| Crystal | Theory | Remark | Electron barrier [eV] |
|---|---|---|---|
| a-Zr0.9Al0.1O1.95 on a GaSb substrate | ML-r2SCAN with hybrid band edges | a learned potential made the glass; this method failed a lab check | 1.8 |
| a-Tb0.7Ta0.3O1.8 on a 4H-SiC substrate | ML-r2SCAN with hybrid band edges | a learned potential made the glass; this method failed a lab check; 4f levels left out | 0.2 |
| amorphous B0.5Si0.5O0.7N0.7 on Si | ML-r2SCAN with hybrid band edges | a learned potential made the glass; this method failed a lab check | 2.9 |
| a-Sm0.6Zr0.4O1.03N0.44 on a 4H-SiC substrate | ML-r2SCAN with hybrid band edges | a learned potential made the glass; this method failed a lab check; 4f levels left out | -0.2 |
| amorphous Hf0.8Y0.2O1.9 on In2AsP | ML-r2SCAN with hybrid band edges | a learned potential made the glass; this method failed a lab check | 3.0 |
| a-Ta2Zr2O9 on a single-layer MoTe2 substrate | ML-r2SCAN with hybrid band edges | a learned potential made the glass; this method failed a lab check | 0.8 |
| a-Y0.7Ta0.3O1.8 on a GaN substrate | ML-r2SCAN with hybrid band edges | a learned potential made the glass; this method failed a lab check | 1.6 |
| amorphous Hf0.8Y0.2O1.9 on GaN | ML-r2SCAN with hybrid band edges | a learned potential made the glass; this method failed a lab check | 1.8 |
| a-Si0.9Ta0.1O1.25N0.53 on a GaN substrate | ML-r2SCAN with hybrid band edges | a learned potential made the glass; this method failed a lab check | 2.7 |
| a-GaO1.09N0.27 on a Si substrate | ML-r2SCAN with hybrid band edges | a learned potential made the glass; this method failed a lab check | -0.7 |
| amorphous Be0.6Si0.4O1.4 on Ga2AsP | ML-r2SCAN with hybrid band edges | a learned potential made the glass; this method failed a lab check | 3.2 |
| a-Ti0.7Sn0.3O2 on a 4H-SiC substrate | ML-r2SCAN with hybrid band edges | a learned potential made the glass; this method failed a lab check | -0.4 |
| a-Ti0.6Al0.4O1.31N0.33 on a SiGe substrate | ML-r2SCAN with hybrid band edges | a learned potential made the glass; this method failed a lab check | 0.5 |
| amorphous Nb0.6Ge0.4O2.3 on GaN | ML-r2SCAN with hybrid band edges | a learned potential made the glass; this method failed a lab check | 1.1 |
| a-La0.6Si0.4N1.13 on a 4H-SiC substrate | ML-r2SCAN with hybrid band edges | a learned potential made the glass; this method failed a lab check | 0.2 |
| a-Ti0.9Sn0.1O2 on a GaN substrate | ML-r2SCAN with hybrid band edges | a learned potential made the glass; this method failed a lab check | 0.5 |
| a-Hf0.9Si0.1O2 on a GaN substrate | ML-r2SCAN with hybrid band edges | a learned potential made the glass; this method failed a lab check | 2.1 |
| a-Nb0.7Ho0.3O2.2 on a 4H-SiC substrate | ML-r2SCAN with hybrid band edges | a learned potential made the glass; this method failed a lab check; 4f levels left out | -0.2 |
| a-Ge0.7Sc0.3O1.13N0.48 on a GaN substrate | ML-r2SCAN with hybrid band edges | a learned potential made the glass; this method failed a lab check | 1.1 |
| a-Ge0.9Ga0.1O1.95 on a GaN substrate | ML-r2SCAN with hybrid band edges | a learned potential made the glass; this method failed a lab check | 0.9 |
| amorphous Sr0.7Al0.3O0.84N0.21 on SiGe | ML-r2SCAN with hybrid band edges | a learned potential made the glass; this method failed a lab check | 1.1 |
| amorphous Ga0.8Al0.2O1.9 on monolayer WSe2 | ML-r2SCAN with hybrid band edges | a learned potential made the glass; this method failed a lab check | -0.5 |
| a-Ga0.6Ta0.4O1.9 on an InAlAs2 substrate | ML-r2SCAN with hybrid band edges | a learned potential made the glass; this method failed a lab check | 1.0 |
| a-Be0.6Ta0.4O1.6 on an AlGaAs2 substrate | ML-r2SCAN with hybrid band edges | a learned potential made the glass; this method failed a lab check | 0.9 |